Estimates for ideal, clean interfaces

cubic Ti3InN(110)/monoclinic TiO(201) interface by ML-estimated r2SCAN+rVV10 -> interfacial work of separation 3.1 J m⁻²
cubic Ni(111)/orthorhombic NiSi(001) interface by ML-estimated r2SCAN+rVV10 -> interfacial work of separation 3.88 J m⁻²
tetragonal Mo5Ge3(101)/cubic Co(100) interface by ML-estimated r2SCAN+rVV10 -> interfacial work of separation 4.11 J m⁻²
orthorhombic Nb3B4(001)/cubic PrH2(111) interface by ML-estimated r2SCAN+rVV10 -> interfacial work of separation 2.55 J m⁻²
R-3c AlF3(01-12) on Fm-3m SrS(100) by ML-estimated r2SCAN+rVV10 -> interfacial work of separation 0.47 J m⁻²
cubic Mo(110)/monoclinic Ir4Si5(001) interface by ML-estimated r2SCAN+rVV10 -> interfacial work of separation 4.11 J m⁻²
cubic YbIn(110)/monoclinic GdNbO4(010) interface by ML-estimated r2SCAN+rVV10 (remark: this method failed a lab check: work of separation) -> interfacial work of separation 1.07 J m⁻²
Pm-3m ScPt(111) on Fdd2 Y3Ge5(001) by ML-estimated r2SCAN+rVV10 -> interfacial work of separation 2.5 J m⁻²
I4/mmm Ba2ZnN2(001) on R-3m LiRhO2(10-14) by ML-estimated r2SCAN+rVV10 -> interfacial work of separation 1.38 J m⁻²
cubic RuAl(100)/cubic BaF2(111) interface by ML-estimated r2SCAN+rVV10 (remark: this method failed a lab check: work of separation) -> interfacial work of separation 0.79 J m⁻²
orthorhombic BaAg2(011)/orthorhombic Pd3S(110) interface by ML-estimated r2SCAN+rVV10 -> interfacial work of separation 2.31 J m⁻²
cubic HgF2(110)/cubic BeTe(110) interface by ML-estimated r2SCAN+rVV10 -> interfacial work of separation 2.91 J m⁻²
Cmcm Nb2B3(010) on Ibam Ba2ZnSb2(010) by ML-estimated r2SCAN+rVV10 (remark: this method failed a lab check: work of separation) -> interfacial work of separation 1.42 J m⁻²
tetragonal IrO2(110)/rhombohedral Mo3Te4(10-11) interface by ML-estimated r2SCAN+rVV10 -> interfacial work of separation 1.12 J m⁻²
cubic TaN(100)/orthorhombic Cs2P3(111) interface by ML-estimated r2SCAN+rVV10 (remark: this method failed a lab check: work of separation) -> interfacial work of separation 0.71 J m⁻²
cubic YPt3(111)/TaN(10-10) (P-62m) interface by ML-estimated r2SCAN+rVV10 -> interfacial work of separation 4.74 J m⁻²
Pm-3m Cu3Au(100) on R-3c LaAlO3(10-14) by ML-estimated r2SCAN+rVV10 (remark: this method failed a lab check: work of separation) -> interfacial work of separation 1.22 J m⁻²
cubic SrPd2(100)/tetragonal Cr5B3(101) interface by ML-estimated r2SCAN+rVV10 -> interfacial work of separation 3.2 J m⁻²
R3m NiS(11-20) on P-3m1 Ta2C(01-11) by ML-estimated r2SCAN+rVV10 -> interfacial work of separation 3.12 J m⁻²
Al(001) on WSi2(110) (molybdenum disilicide structure) by ML-estimated r2SCAN+rVV10 (remark: this method has passed no lab check, and failed one on pairs that react) -> interfacial work of separation 2.71 J m⁻²
cubic Mo3Al2C(100)/hexagonal MoP(10-10) interface by ML-estimated r2SCAN+rVV10 -> interfacial work of separation 3.49 J m⁻²
Ag(111) on In2O3(01−12) (corundum structure) by ML-estimated r2SCAN+rVV10 (remark: this method failed a lab check: a work of adhesion's change between two substrates) -> interfacial work of separation 1.3 J m⁻²
orthorhombic Cr3C2(001)/tetragonal Cr5B3(101) interface by ML-estimated r2SCAN+rVV10 -> interfacial work of separation 5.68 J m⁻²
Cmcm CaAg(001) on P-6m2 TaN(10-10) by ML-estimated r2SCAN+rVV10 -> interfacial work of separation 1.83 J m⁻²
Fm-3m Ir2P(100) on C2/m Ni3Sn4(001) by ML-estimated r2SCAN+rVV10 -> interfacial work of separation 3.7 J m⁻²
In(101) on a Ti-terminated Ti2AlC(0001) substrate by ML-estimated r2SCAN+rVV10 (remark: this method has passed no lab check, and failed one on pairs that react) -> interfacial work of separation 3.16 J m⁻²
cubic DyH2(110)/orthorhombic BiNbO4(010) interface by ML-estimated r2SCAN+rVV10 (remark: this method failed a lab check: work of separation) -> interfacial work of separation 1.66 J m⁻²
cubic ScPt(110)/tetragonal MgSiAs2(110) interface by ML-estimated r2SCAN+rVV10 (remark: this method failed a lab check: work of separation) -> interfacial work of separation 1.65 J m⁻²
CuPd(110) on a ZrSiO4(101) substrate by ML-estimated r2SCAN+rVV10 (remark: this method failed a lab check: a work of adhesion's change between two substrates) -> interfacial work of separation 1.3 J m⁻²
Fm-3m Co(100) on I4/m XeIF7(001) by ML-estimated r2SCAN+rVV10 (remark: this method failed a lab check: work of separation) -> interfacial work of separation 0.36 J m⁻²
Nb(110) on a BeAl2O4(101) substrate by ML-estimated r2SCAN+rVV10 (remark: this method failed a lab check: a work of adhesion's change between two substrates) -> interfacial work of separation 2.08 J m⁻²
cubic ZnGa2O4(111)/trigonal Ba5Nb4O15(0001) interface by ML-estimated r2SCAN+rVV10 -> interfacial work of separation 2.15 J m⁻²